Estimated by a model fitted to DFT

A nearest-neighbor Be_{i}–Ge_{Al} pair in theta-aluminium oxide was studied in surrogate HSE06, where its binding energy (positive if they attract) (Fermi level at the conduction band's bottom) equals 0.86 eV.
Interstitial Be next to interstitial C in monoclinic HfO2 (space group P21/c) was studied in ML-HSE06 (remark: shallow levels aren't counted), where its transition level above valence band (0/-2) equals 4.81 eV.